Crystal; Space group; Theory; Shear modulus [GPa]
Sc2 Se2 Te1; Fdd2, orthorhombic; ML-r²SCAN+rVV10; 31.6
Ge5 Nb3; P4̄n2, tetragonal; ML-DFT (r2SCAN); 101
K2 Mg1 O2; Ibam, orthorhombic; ML-DFT (r2SCAN); 18.1
F6 In1 Mn2; Pnnm, orthorhombic; ML-DFT (r2SCAN); 17.6
Cu4 Mg2 Sr1 Zr1; R3̄m, rhombohedral; ML-DFT (r2SCAN); 28.2
B4 C4 Mg1 Sc5; R3̄m, rhombohedral; ML-DFT (r2SCAN); 110
Ba5 Ga4 Hg2 Te11; Pmn2₁, orthorhombic; ML-r²SCAN+rVV10; 16.0
TiRuRhPt; Pmmm; ML-DFT (r2SCAN); 148
Cl1 H2 Li1 Zn1; I4mm, tetragonal; ML-DFT (r2SCAN); 11.7
Ca1 Rh1 Sr3; C2/m, monoclinic; ML-DFT (r2SCAN); 9.9
C15 Cr5 Sc12; P6̄2m, hexagonal; ML-DFT-PBEsol; 102
Bi1 Cr1 Ti5 V1; R3m, rhombohedral; ML-DFT-PBEsol; 41.1
Ag18 Ca3 Cr2 Ga13 V6; I4/mmm, tetragonal; ML-DFT (r2SCAN); 38.6
YSb3S6; R3m; ML-r²SCAN+D4; 17.9
Ce1 Cu1 Se2; C2/m, monoclinic; ML-r²SCAN+rVV10; 29.1
Cs1 Ge1 O3 Rb1; C2/m, monoclinic; ML-DFT (r2SCAN); 13.6